Surrogate-model predictions

* YPd3 (111) (Pm-3m)/MgO (100) (Fm-3m) interface: estimated r2SCAN+rVV10 (remark: this method failed a lab check: work of separation) work of separation (WoS) 1.1 J m⁻²
* I-4 Cu2ZnSnSe4(001) on Pm-3m SrTiO3(110): estimated r2SCAN+rVV10 work of separation (WoS) 0.7 J m⁻²